Estimated by a model fitted to DFT

With estimated r2SCAN, we obtain for substitutional Se on the Ti sublattice diffusing with a Ti vacancy in C54 TiSi2 a migration enthalpy of 4.3 eV.
Calculations on Mg on Ge's site next to S on O's site in alpha-quartz GeO2 [P3121] with ML-predicted HSE06 (remark: shallow levels aren't counted) yield a ε(0/-1) above the valence band maximum of 3.73 eV.
With surrogate HSE06, we obtain for substitutional Ba on the B site and N occupying one B site on neighbouring sites in bulk hexagonal BN a binding energy of the neutral pair of 2.56 eV.
Calculations on the F monovacancy immediately neighbouring substitutional Mn on the Ca site in fluorite CaF2 with ML-HSE06 yield a binding energy (attraction positive) for Mn_Ca(+2) + v_F(+1) → Mn_Ca–v_F(+3) of -0.69 eV.
Calculations on an extra Be atom between lattice sites paired with Zr occupying one Ga site at nearest-neighbour distance in wurtzite GaN with ML-estimated HSE06 yield a complex binding energy with E_F at the valence band's top of -0.85 eV.
With ML-estimated HSE06, we obtain for the Ba-on-Al substitution paired with the Cl_O substitutional defect at nearest-neighbour distance in theta-Al2O3 (remark: shallow levels aren't counted) a ε(+2/+1) above the valence band maximum of 0.71 eV.
With ML-predicted HSE06, we obtain for C in place of one O atom paired with a Co interstitial in HfZrO4 [Pc] (an ordered alloy) a binding energy evaluated at the host's own trapped hole's level of -2.84 eV.
Calculations on the Hf_O-La_Hf pair in HfO2 [Pca21] with ML-HSE06 yield a binding energy of the pair in charge state +3 of 1.4 eV.
Calculations on interstitial B carrying total charge +1 in Y2O3 [Ia-3] (bixbyite) with ML-estimated HSE06 yield a kinetic barrier to long-range diffusion of 1.49 eV.
With estimated HSE06, we obtain for the Mo_W-Co_i pair in 2H-WS2 [P63/mmc] a binding energy of the complex formed via Mo_W(0) + Co_i(0) → Mo_W–Co_i(0) of -0.05 eV.
With ML-predicted HSE06, we obtain for the Hf_In-Na_In complex in bixbyite In2O3 (remark: shallow levels aren't counted) a transition level for +1/0 relative to the VBM of 0.42 eV.
With ML-estimated r2SCAN, we obtain for migration of interstitial Mn in SiC [P63mc] (4H, charge 0) a migration barrier of 2.42 eV.
With ML-estimated HSE06, we obtain for Re replacing an In atom next to substitutional W on the Zn sublattice in InGaZnO4 [P2/m] (an ordered alloy) (remark: shallow levels aren't counted) a ε(+7/+6) − E_V of 0.9 eV.
Calculations on Mo on Ge's site next to Zn on Ge's site in diamond-cubic Ge [Fd-3m] with ML-predicted HSE06 yield an energy released by the reaction Mo_Ge(+2) + Zn_Ge(-2) → Mo_Ge–Zn_Ge(0) of 1.48 eV.
With ML-r2SCAN, we obtain for P atom at an interstitial site in the +1 charge state in AlAs (zinc-blende) a migration barrier of 0.86 eV.
With ML-predicted HSE06, we obtain for the B-on-Ga substitution with an extra Ga atom between lattice sites as its nearest neighbour in beta-Ga2O3 [C2/m] a pair binding energy at total charge +1 of 1.97 eV.